Approximate values from a learned model

We ran ML-r2SCAN meta-GGA on CrSn3 (space group Pm-3m, cubic) (remark: without LO-TO splitting) and found that its maximum zone-center phonon frequency (no LO-TO splitting) is 171 1/cm.
When SmTiSi (space group C2/m, monoclinic) is calculated with ML-r2SCAN meta-GGA (remark: without LO-TO splitting), the maximum zone-center phonon frequency (no LO-TO splitting) is 332 1/cm.
We ran ML-r²SCANh on AgSbTeS (space group Pnma, orthorhombic) (remark: without LO-TO splitting) and found that its maximum zone-center phonon frequency (no LO-TO splitting) is 297 1/cm.
We ran ML-r2SCAN meta-GGA on Na6Li2Mn13O32 (space group P1, triclinic) (remark: without LO-TO splitting) and found that its maximum zone-center phonon frequency (no LO-TO splitting) is 753 1/cm.
When SrY2O4 (space group P2/m, monoclinic) is calculated with ML-DFT (PBEsol) (remark: without LO-TO splitting), the maximum zone-center phonon frequency (no LO-TO splitting) is 552 1/cm.
When Ta4SnPbO12 (space group Cm, monoclinic) is calculated with ML-r2SCAN meta-GGA (remark: without LO-TO splitting), the maximum zone-center phonon frequency (no LO-TO splitting) is 935 1/cm.
When Fe8GaGe2 (space group Immm) is calculated with ML-r2SCAN meta-GGA (remark: without LO-TO splitting), the maximum zone-center phonon frequency (no LO-TO splitting) is 307 1/cm.
When BaAl2O4 (space group Fd-3m) is calculated with ML-r2SCAN meta-GGA (remark: without LO-TO splitting), the maximum zone-center phonon frequency (no LO-TO splitting) is 806 1/cm.
When Na3Al3CdAgSb5 (space group F-43m, cubic) is calculated with ML-r²SCAN+rVV10 (remark: without LO-TO splitting), the maximum zone-center phonon frequency (no LO-TO splitting) is 307 1/cm.
We ran ML-r²SCANh on Ba2Sc2O5 (space group Pbam, orthorhombic) (remark: without LO-TO splitting) and found that its maximum zone-center phonon frequency (no LO-TO splitting) is 713 1/cm.
We ran ML-r2SCAN meta-GGA on Ga2GeS (space group I-42d, tetragonal) (remark: without LO-TO splitting) and found that its maximum zone-center phonon frequency (no LO-TO splitting) is 317 1/cm.
When Pd5I2N5Cl3 (space group P-1) is calculated with ML-r²SCAN+rVV10 (remark: without LO-TO splitting), the maximum zone-center phonon frequency (no LO-TO splitting) is 1848 1/cm.